Estimates, from a fitted model

Using Al₀.₆Ga₀.₄AsSe₄? Its ML-estimated bulk modulus K is 20.9 gigapascals. Using O₄SnZr? Its ML-estimated bulk modulus K is 206 gigapascals. Using Zr5Au3? Its ML-estimated bulk modulus K is 123 gigapascals. Using AlGe? Its ML-estimated bulk modulus K is 62 gigapascals.